According to ML-DFT-HSE06, Ba2MnP3O11(001) (P2_1/c, no. 14) (from the bulk band edges) has an E_vac − E_VBM of 8.10 eV.
According to ML-r2SCAN with HSE06 band edges, an O monovacancy in strontium tungstate (P2_1/c, no. 14) (under the most favorable growth conditions for the defect) (remark: further charges may be stable) has an energy of defect formation with the Fermi level at the gap centre of -0.35 eV.
At the ML-DFT-r2SCAN level, Ti3Ir on top of gallium phosphide (110) shows an interfacial energy σ of -0.08 J/m^2.
At the ML-r2SCAN+U level, Ni15V4O24 (P-3m1) shows a predicted band gap of 1.04 eV.
According to ML-DFT-r2SCAN, Fe7La3As2 (R-3m, no. 166) has a bare plasma frequency ωpl of 1.55 eV.
According to ML-r2SCAN+rVV10, silicon disulfide (010) (Ibam)/aluminum(100) (Fm-3m) (remark: this method failed a lab check) has an ideal work of separation of 0.25 J/m^2.
At the ML-r2SCAN+rVV10 level, chalcopyrite CdSiSb2(103) shows a surface energy of 0.68 J/m^2.
At the ML-r2SCAN+U level, VHg3S2F6 (C2/m, no. 12) (for T = 300 K) shows a κ_lat without phonon-isotope scattering of 1.19 W/mK.
At the ML model of the study of adsorption in HSE06 (starting from r2SCAN's structures) level, IrGe(110) (Pm-3m, no. 221) shows a hybrid-DFT (HSE06) adsorption energy for *H of -0.34 eV.
According to ML-r2SCAN+rVV10 with HSE06 band edges, silicon carbide (110) (F-43m)/boron phosphate (100) (I-4) has a VBO (film − the substrate) of 4.52 eV.
At the ML-DFT-r2SCAN level, Nb2AlC on top of diamond(001) shows an interfacial energy σ of 2.85 J/m^2.
According to ML-r2SCAN+rVV10 with HSE06 band edges, scandium oxysulfide (0001) (P6_3/mmc)/indium phosphide (110) (F-43m) has a VBO (film − the substrate) of -0.81 eV.
At the ML-DFT-r2SCAN level, Mo3TiRb2O12 (C2, no. 5) shows a B0 of 23.4 GPa.
At the ML-DFT-r2SCAN level, Sr12Al7ZnSi14Rh7 (I-4m2) shows a bare plasma frequency ωpl of 2.54 eV.
According to ML-r2SCAN with hybrid band edges, a 1L molybdenum disulfide channel with an a-Ca0.6Ta0.4O1.6 dielectric (remark: a learned potential made the glass; this method failed a lab check) has a conduction band discontinuity (barrier for electrons) of 3.10 eV.
According to ML-DFT-r2SCAN, (Ba,Ca)Ox-inserted amorphous SiO2/HfO2 (inserted cations: 50% Ba, 50% Ca) (remark: a learned potential made the glass; this method failed a lab check; the HfO2 is largely crystalline) has a Vth change of -1.181 V.
At the ML-r2SCAN, quasi-harmonic to first order level, W12TcY4 (Im-3m, no. 229) shows an αV/3 at 300 K (r2SCAN) of 5.4 ppm/°C.
According to ML-r2SCAN with HSE06 band edges, a Hf antisite on the Zr site in ordered BaZr0.5Hf0.5O3 (Fm-3m, no. 225) (remark: further charges may be stable) has an acceptor ionization energy (0/-) of 5.14 eV.
At the ML-r2SCAN+rVV10 level, glassy Al0.51Zr0.49O0.25N (remark: a learned potential made the glass) shows a tensile modulus of 171 GPa.
At the ML-DFT-r2SCAN level, ScMg6LiO8 (Fm-3m, no. 225) shows an ε∞ (r2SCAN) of 3.21.
At the ML-DFT-r2SCAN level, OsAgSr3O6 (R-3c, no. 167) shows a modulus of rigidity (G) of 46.4 GPa.
According to ML-DFT-r2SCAN, MnNbSiO6 (Pc) (remark: without LO-TO splitting) has a highest phonon wavenumber at q = 0 (without LO–TO splitting) of 890 1/cm.
At the ML-r2SCANh level, MgSiP2 (Pmc21) shows a static k value of 9.4.
According to ML-DFT-r2SCAN, ThK2O3 (C2/c, no. 15) (remark: without LO-TO splitting) has a highest phonon wavenumber at q = 0 (without LO–TO splitting) of 554 1/cm.
According to ML-DD-RSH-CAM, an Y dopant on a Na site in sodium thiophosphate (Pmn2_1, no. 31) (remark: further charges may be stable) has a charge-state transition level (+/0) referenced to the VBM of 3.20 eV.
At the ML-DFT-r2SCAN level, GaRh6Mn (P4/mmm, no. 123) shows a bare plasma frequency ωpl of 3.98 eV.
According to ML-r2SCAN with HSE06's shift, glassy Se44Ge35C21 (remark: a learned potential made the glass; this method failed a lab check) has a predicted Tauc optical gap of 1.37 eV.
At the ML-DFT-HSE06 level, Tl4Zr3As2OF24 (R-3m, no. 166) shows an electronic contribution to the dielectric constant of 2.39.
According to ML-DFT-r2SCAN, glassy B2O3–Nb2O5 (55 mol% B2O3, 45 mol% Nb2O5) (remark: a learned potential made the glass) has a total dielectric constant (electronic + ionic) of 11.1.
According to ML-r2SCAN+rVV10, glassy C62Al38 (1.868 g/cm3) (remark: a learned potential made the glass) has a tensile modulus of 129 GPa.
At the ML-r2SCAN with hybrid band edges level, a silicon channel with an a-ScO1.09N0.27 dielectric (remark: a learned potential made the glass; this method failed a lab check) shows a conduction band discontinuity (barrier for electrons) of 1.27 eV.
At the ML-DFT-r2SCAN level, Zr4Sc3C14(510) (Immm, no. 71) shows a work function φ of 3.19 eV.